| Formula | Space group | Functional | Mass-specific isochoric heat capacity at 298 K [kJ/(kg K)] |
|---|---|---|---|
| Re2O5(UO4)2 | R-3 | ML-r2SCAN+rVV10 | 0.303 |
| CdAl₄As₄O | R3m | ML-DFT (r2SCAN) | 0.408 |
| InSbTe4 | C2/m | ML-DFT (r2SCAN) | 0.198 |
| CaZnTeS | Cmc21 | ML-DFT (r2SCAN) | 0.355 |